Machine-learning estimates, not calculations

Compound	Method	Remark	Separation work [J m-2]
PrCd(110)/Ge2ON2(110)	ML-estimated r2SCAN+rVV10	this method failed a lab check: work of separation	2.5